Estimated by a model fitted to DFT

At the ML-predicted r2SCAN+rVV10 level, NbPd3(112) (I4/mmm) grown on trititanium aluminide (10-10) (P6_3/mmc) shows an ideal work of separation (W_sep) of 4.39 J m⁻².
According to ML-predicted r2SCAN+rVV10, calcium cyanamide (01-12) (R-3m) grown on strontium oxide (100) (Fm-3m) has an ideal work of separation (W_sep) of 0.77 J m⁻².
According to ML-predicted r2SCAN+rVV10, Fm-3m ZrO2(111) on R-3m GaGeTe(0001) has an ideal work of separation (W_sep) of 0.27 J m⁻².
At the ML-predicted r2SCAN+rVV10 level, Au(001) on Na2O(110) (antifluorite structure) (remark: this method failed a lab check: a work of adhesion's change between two substrates) shows a separation work of 1.12 J m⁻².
According to ML-predicted r2SCAN+rVV10, R-3m PtCoO2(01-12) on Pbcn V2C(111) has an ideal work of separation (W_sep) of 3.65 J m⁻².
According to ML-predicted r2SCAN+rVV10, Cu2CdSnTe4(001) (I-42m) grown on thorium diselenide (100) (Pnma) has an ideal work of separation (W_sep) of 0.33 J m⁻².
At the ML-predicted r2SCAN+rVV10 level, Mo2GaC(0001) (P6_3/mmc) grown on titanium dioxide (101) (P4_2/mnm) (remark: this method failed a lab check: work of separation) shows an ideal work of separation (W_sep) of 2.74 J m⁻².
According to ML-predicted r2SCAN+rVV10, nickel monosilicide (111) (Pnma) grown on TiRu(111) (Pm-3m) has an ideal work of separation (W_sep) of 4.75 J m⁻².
At the ML-predicted r2SCAN+rVV10 level, Fm-3m Co2FeAl(111) on Fm-3m CaS(100) (remark: this method failed a lab check: work of separation) shows an ideal work of separation (W_sep) of 1.02 J m⁻².
According to ML-predicted r2SCAN+rVV10, a film of copper(111) on B-terminated scandium diboride (11−21) (remark: this method has passed no lab check, and failed one on pairs that react) has a separation work of 3.68 J m⁻².
According to ML-predicted r2SCAN+rVV10, ditungsten carbide (010) (Pbcn) grown on nickel(110) (Fm-3m) has an ideal work of separation (W_sep) of 4.53 J m⁻².
According to ML-predicted r2SCAN+rVV10, ScNi2(111) (Fd-3m) grown on niobium diselenide (0001) (P6_3/mmc) has an ideal work of separation (W_sep) of 2.29 J m⁻².
According to ML-predicted r2SCAN+rVV10, Fm-3m ScS(100) on I4/mmm Mn2Au(001) has an ideal work of separation (W_sep) of 1.65 J m⁻².
At the ML-predicted r2SCAN+rVV10 level, scandium niobate (010) (P2/c) grown on OsAl2(001) (I4/mmm) shows an ideal work of separation (W_sep) of 1.79 J m⁻².
At the ML-predicted r2SCAN+rVV10 level, Pnma ThS2(011) on Pnma Sr3GeO(100) shows an ideal work of separation (W_sep) of 1.11 J m⁻².
At the ML-predicted r2SCAN+rVV10 level, Pnma AlO2H(100) on Fm-3m PbF2(111) shows an ideal work of separation (W_sep) of 0.65 J m⁻².